Approximate values: calculated results with some random noise added.

The approximate r2SCAN meta-GGA data give the Q (diffusion) for Pd migration by the vacancy mechanism in Pt (Fm-3m, fcc, on Pt's site, paired with a vacancy of Pt) as about 2.1 eV.
Approximate r2SCAN meta-GGA puts the 2D migration barrier in the (0 0 1) plane for Cl migration by the vacancy mechanism in SnO (P4/nmm, tetragonal, on O's site, paired with a vacancy of O, charge +3) (remark: The lowest form's or the saddle's largest moves, in the smaller cell and then in HSE06, add up to over 0.8 Å, so HSE06's value is less sure) at 0.68 eV.
With exchange and correlation described by approximate HSE06 hybrid DFT, the segregation energy from bulk In0.5Al0.5As for Bi substituting for As at the In0.5Al0.5As/In0.5Ga0.5As(001) heterointerface (1.44 × 10¹⁴ atoms per square centimeter) is about -0.14 eV.
Checked the approximate r2SCAN meta-GGA energy of the highest-lying transition state in which the impurity atom moves for vacancy-assisted diffusion of substitutional Mo on Ru sites in Ru and got 1.37 eV.
Note that the approximate r2SCAN meta-GGA unrelaxed interfacial separation energy per unit area for Zr3Ti on amorphous SiO2 (remark: a learned potential made the glass) is about 2.2 J m-2.
Note that the approximate HSE06 hybrid DFT binding energy (isolated defects minus complex) for neutral defects for an As antisite on the Ga site neighboring an In-on-Ga substitution in As1 Ga1 is about 0.05 eV.
The value we adopt for the approximate HSE06 hybrid DFT E(impurity at interface) − E(impurity in bulk Si) of F (interstitial) at the boundary between the GaP layer and the underlying Si(001) (1.69 × 10¹⁴ atoms per square centimeter) is about -0.3 eV.
When an AlB2(0001)/MoSe2(0001) Schottky contact (remark: this method failed a lab check: a barrier's change between two metals on one substrate) is treated with approximate r2SCAN+rVV10 with HSE06 band edges, the n-type SBH is 1.42 eV.
In the approximate r2SCAN+rVV10 with HSE06 band edges description of the 2D heterostructure HfNBr/GaS (remark: this method failed a lab check: barrier for holes), the VBO (GaS − HfNBr) is about 0.31 eV.
For a system consisting of the PbZrO3/LaAlxY1−xO3 (x = 0.5) heterojunction grown on PbZrO3(001) (remark: this method failed a lab check: barrier for electrons), the approximate dielectric-dependent hybrid + SOC CBO (LaAl0.5Y0.5O3 − PbZrO3) is 2.1 eV.
Property: binding energy (isolated defects minus complex) for neutral defects; system: a Ca-on-Ga substitution neighboring a Li-on-Ga substitution in monoclinic Ga2O3; approximate HSE06 hybrid DFT value: about 1.88 eV.
This section concerns the InAs/In0.6875Al0.3125As0.6875Sb0.3125 heterojunction grown on InAs(110), whose CBO (In0.6875Al0.3125As0.6875Sb0.3125 − InAs) in approximate HSE06 + SOC is 0.74 eV.
Applied to interstitial Fe diffusion in θ-Al2O3 (C2/m, +1 charge state, unpaired electrons: 3), approximate r2SCAN meta-GGA gives the Em (3D, upper bound) as 2.3 eV.
According to approximate HSE06 hybrid DFT, the transition level ε(2+/1+) measured from the VBM for a hafnium–oxygen divacancy in ordered Hf0.5Zr0.5O2 (Pc, chemically ordered alloy) (remark: the host may rearrange around v_Hf–v_O(+2); a lower state of v_Hf–v_O(+2) may be missing; the host may rearrange around v_Hf–v_O(+1)) equals about 1.60 eV.
The predicted minimum energy found with respect to the nearest pair for charge +3 and defect–defect distance 4.35 Å for a N-on-C substitution neighboring a S-on-C substitution in 4H-SiC, using approximate r2SCAN meta-GGA, is -0.32 eV.
Evaluating the ΔSBH for electrons for the aluminum dopant occupying germanium site 3 in atomic plane 1, surrounded by 2 Ti, 1 Ge and 2 Si atoms, in sample 3 of the interface between Si0.5Ge0.5 and amorphous Ti0.33(Si,Ge)0.67 with approximate r2SCAN (Ansatz, unrelaxed) gives 0.43 eV.
Modelling O on N's site next to a vacancy of N in β-Si3N4 (P63/m) with approximate HSE06 hybrid DFT, one finds that the transition level ε(0/1-) measured from the VBM is 4.18 eV.
